Estimates, from a fitted model

ML-estimated highest phonon frequency [cm⁻¹]
FeNaPHO5: 2181
Ba3Ta1.85Nb0.15ZnO9: 815
Cs2LiBiF6 [Fm-3m]: 453
TiBiClO3: 806
CsTe2Cl: 202
Sb6GeSe5: 199
barium nickel molybdenum sulfide (Ba2NiMoS6): 438
NaSeCAs: 1369
Sc1.92Fe0.08O3: 691
cesium calcium fluoride (Cs4Ca3F10): 364
InP0.41Sb0.59: 312
PtSe: 275
Sr2Fe0.6Ni0.4TeO6: 758
SrPr2(SeO3)4: 829
Ti1.0188In0.0007Ge0.0242Pt1.9566: 225
Ce4Cl4N3: 487
calcium europium boride (Ca0.54Eu0.46B6): 1238
copper silicide (CuSi6): 479
intermetallic CaAl3: 325
FeK3Ge2O7: 836
calcium copper sulfide (Ca2CuS3): 356
cesium copper arsenide (CsCuAs2): 263
Zn0.4Ni0.6CO3: 1482
K2NaGa0.98Cr0.02F6: 548